Estimates, from a fitted model

# ML-estimated volume per atom [Å³ per atom]; ML-estimated heat of formation [eV per atom]; ML-estimated Debye temperature θ_D [kelvins]
Rb8B5H15 is 17.74 -0.46 217
RbTa6SnCl18 is 24.1 -1.49 178
Cd₄OSe₂Te is 25.7 -0.74 172
AlF₆KSn is 14.59 -3.17 298
BaErO₃Rb is 18.43 -3.02 309
Ag₂B₂Ir₅Si is 13.15 -0.24 272
BClF₄H₂OTe₇ is 21.4 -1.02 168
CdGaO₂ is 13.15 -1.71 341
AuFKO₄P is 15.35 -1.88 240
Fe₁₃Tl₄Y₆ is 17.88 -0.18 278
AgC₆CoK₂N₆ is 17.69 -0.01 257
HfAu is 19.07 -0.59 251
As₆Ga₂Yb₅ is 23.2 -1.08 224
MoTi₂ [I4/mmm] is 16.49 -0.09 327
Al₄Re is 15.67 -0.29 436
Br₃CsGe₃O₃Ru is 25.6 -1.31 161
Pb2C3BrO9F is 13.97 -1.30 252
Ag₂GeRb₂Se₄ is 28.8 -0.72 156
BaGe₂Rh₂ is 20.8 -0.78 261
Ce3MnAl24Pd8 is 17.06 -0.60 390
CoNb₁₀Se₁₆ is 20.2 -0.97 260
B₄F₉Sb is 15.43 -2.56 182
MnTe₂H₈C₁₂Cl₂O₄ is 14.00 -0.33 221
Cs₂DyH₅ is 21.3 -0.44 186